Machine-learning estimates, not calculations

rhombohedral Y2C(0001)/orthorhombic FeP2(010) junction by estimated r²SCAN+rVV10 (remark: this method failed a lab check: work of separation) -> ideal work of separation (W_sep) 2.88 J/m^2
AlB2-type YSi2(10-10)/orthorhombic Pd3Te2(110) junction by estimated r²SCAN+rVV10 -> ideal work of separation (W_sep) 2.55 J/m^2
I4/mcm Ta2Si(112) on P63/mmc Ti2AlN(0001) by estimated r²SCAN+rVV10 -> ideal work of separation (W_sep) 4.68 J/m^2
SrSnO3(001) covered by Bi(0001) by estimated r²SCAN+rVV10 (remark: this method failed a lab check: a work of adhesion's change between two substrates) -> separation work 0.58 J/m^2
tetragonal FeNi(001)/cubic Xe(110) junction by estimated r²SCAN+rVV10 (remark: this method failed a lab check: work of separation) -> ideal work of separation (W_sep) 0.02 J/m^2
cubic HoTl(110)/monoclinic NbSb2(20-1) junction by estimated r²SCAN+rVV10 -> ideal work of separation (W_sep) 1.87 J/m^2
Pm-3n Cr3Si(111) on P63/mmc Hf(10-11) by estimated r²SCAN+rVV10 -> ideal work of separation (W_sep) 4.97 J/m^2
cubic GaAs(111)B/cubic ZnSe(111)B junction by estimated r²SCAN+rVV10 -> ideal work of separation (W_sep) 1.05 J/m^2
hexagonal Be(0001)/cubic LaCd(111) junction by estimated r²SCAN+rVV10 -> ideal work of separation (W_sep) 2.32 J/m^2
cubic Cu3Au(100)/rhombohedral HgIn(10-14) junction by estimated r²SCAN+rVV10 -> ideal work of separation (W_sep) 2.23 J/m^2
hexagonal Mg(10-10)/tetragonal Ta2Si(101) junction by estimated r²SCAN+rVV10 -> ideal work of separation (W_sep) 2.35 J/m^2
α-Mg3Sb2(0001)/InSe(0001) [P-6m2] junction by estimated r²SCAN+rVV10 -> ideal work of separation (W_sep) 0.32 J/m^2
AlF3(10−10) covered by Pb(111) by estimated r²SCAN+rVV10 (remark: this method failed a lab check: a work of adhesion's change between two substrates) -> separation work 0.22 J/m^2
P6422 TaSi2(0001) on Pm-3m SmRh(111) by estimated r²SCAN+rVV10 -> ideal work of separation (W_sep) 3.88 J/m^2
hexagonal Zr(0001)/orthorhombic BaPbO3(001) junction by estimated r²SCAN+rVV10 (remark: this method failed a lab check: work of separation) -> ideal work of separation (W_sep) 5.7 J/m^2
P6/mmm TiB2(0001) on F-43m AlAs(111)B by estimated r²SCAN+rVV10 (remark: this method failed a lab check: work of separation) -> ideal work of separation (W_sep) 3.68 J/m^2
C49 ZrSi2(001)/trigonal BaSb2O6(11-20) junction by estimated r²SCAN+rVV10 (remark: this method failed a lab check: work of separation) -> ideal work of separation (W_sep) 2.66 J/m^2
Pm-3n V3Si(100) on P63/mmc Zr(10-10) by estimated r²SCAN+rVV10 -> ideal work of separation (W_sep) 4.09 J/m^2
BaO-terminated BaZrO3(001) covered by Y(0001) by estimated r²SCAN+rVV10 (remark: this method failed a lab check: a work of adhesion's change between two substrates) -> separation work 1.3 J/m^2
Pm-3m TiTc(111) on P63/mcm Ti5Si3(0001) by estimated r²SCAN+rVV10 -> ideal work of separation (W_sep) 5.43 J/m^2
cubic ScAl3(100)/TaN(11-20) [P-62m] junction by estimated r²SCAN+rVV10 -> ideal work of separation (W_sep) 3.33 J/m^2
B2 YAg(111)/γ-AgI(111)B junction by estimated r²SCAN+rVV10 (remark: this method failed a lab check: work of separation) -> ideal work of separation (W_sep) 1.83 J/m^2
hexagonal Tc(0001)/monoclinic HfZrO4(001) [ferroelectric hafnia (100)] junction by estimated r²SCAN+rVV10 (remark: this method failed a lab check: work of separation) -> ideal work of separation (W_sep) 1.9 J/m^2
hexagonal TaB2(0001)/rhombohedral RbHoSe2(0001) junction by estimated r²SCAN+rVV10 (remark: this method failed a lab check: work of separation) -> ideal work of separation (W_sep) 0.48 J/m^2
Fm-3m La(100) on P42/mnm CoGa3(001) by estimated r²SCAN+rVV10 -> ideal work of separation (W_sep) 2.85 J/m^2
I4/mmm NbGa3(101) on Ima2 Ca2Al2O5(010) by estimated r²SCAN+rVV10 (remark: this method failed a lab check: work of separation) -> ideal work of separation (W_sep) 1.37 J/m^2
tetragonal ZrH2(101)/tetragonal Nb5Si3(101) junction by estimated r²SCAN+rVV10 -> ideal work of separation (W_sep) 2.62 J/m^2
orthorhombic Fe3C(010)/hexagonal Ti2AlC(0001) junction by estimated r²SCAN+rVV10 -> ideal work of separation (W_sep) 4.36 J/m^2
cubic TaN(100)/rhombohedral LaCuO2(01-12) junction by estimated r²SCAN+rVV10 (remark: this method failed a lab check: work of separation) -> ideal work of separation (W_sep) 1.41 J/m^2
cubic LuPd(111)/bcc Cr(100) junction by estimated r²SCAN+rVV10 -> ideal work of separation (W_sep) 2.69 J/m^2
Pm-3m Ti3InN(110) on Pm-3m HoHg(110) by estimated r²SCAN+rVV10 -> ideal work of separation (W_sep) 2.95 J/m^2
Pnma PtGe(011) on Fm-3m Pb(100) by estimated r²SCAN+rVV10 -> ideal work of separation (W_sep) 1.26 J/m^2